The numbers that follow are not calculations or measurements: all are machine-learned estimates of what the specified method would give. Some random noise has been added.

ML-predicted r2SCAN | a single Zn interstitial at the interface that Si(110) forms with Ti2Pd (remark: an idealized interface) | segregation energy (dopant energy at the best interface site minus that inside the semiconductor) | -3.00 eV
ML-predicted HSE06 predicts the attachment energy (one extra neutral interstitial joining a neutral cluster, positive if bound) for a monovacancy with two Ga substituted in its first shell in α-Ge after capturing the Ag interstitial to be 3.51 eV.
The table lists the ML-predicted HSE06 attachment energy (one extra neutral interstitial joining a neutral cluster, positive if bound) for a monovacancy with three P substituted in its first shell in Ge with the B_i defect attached as 3.6 eV.
Density functional theory with ML-predicted HSE06 puts the pair binding energy for neutral defects (energy cost of separating the pair) for the cobalt–scandium complex (Co_i–Sc_i) in zinc-blende ZnSe (F-43m, No. 216) at 1.78 eV.
We report the ML-predicted HSE06 binding energy (positive if they attract) (between neutral defects) for a C interstitial defect paired with a Ru interstitial defect in zincblende SiGe (ordered alloy structure) as about 1.4 eV.
We consider the (V<sub>O</sub>–Cr<sub>Zn</sub>) defect complex in zinc monoxide, for which the ML-predicted HSE06 complex binding energy (positive if bound) for neutral defects is about 0.2 eV.
This section concerns the Ag(111)/Al2O3(0001) (corundum type) interface with C at 0.58 monolayer coverage (remark: not checked against measurements), whose relaxed separation work (lower of the values for leaving the impurity on the film or on the substrate) in ML-predicted r2SCAN is 0.6 J m-2.
Q: What is the ML-predicted r2SCAN+rVV10 work of separation for a layer of Pd(111) on a substrate of Hf-ended orthorhombic perovskite-structured SrHfO3(101) with 9.0 atoms of O per square nanometre sandwiched between them (remark: this method failed a lab check: a work of adhesion's change between two substrates)? A: 1.2 J m-2.
With the ML-predicted r2SCAN functional, the energy of segregation (dopant at the optimal interface site minus dopant in the semiconductor) for an extra Zr atom between lattice sites at the boundary between Ge(001) and a film of Ho0.7Si0.3O1.41N0.16 (remark: an idealized interface; a learned potential made the glass) works out to -5.6 eV.
When F on Ge's site next to Mg on Ge's site in diamond-cubic Ge (Fd-3m) is treated with ML-predicted HSE06, the binding energy (energy released on pairing) for neutral pair from neutral constituents is 3.1 eV.
Turning to Tl on Ge(111) with an interstitial Pd atom at the interface (remark: an idealized interface), the ML-predicted r2SCAN dopant segregation energy (positive if the dopant prefers the semiconductor interior to every interface site) amounts to about -1.71 eV.
[ML-predicted r2SCAN+rVV10] The relaxed work of separation for a film of Au(111) on CuAl2-structured Ta2Si(112) with 4.6e14 C atoms per square centimetre at the interface (remark: this method has passed no lab check, and failed one on pairs that react) is 2.0 J m-2.
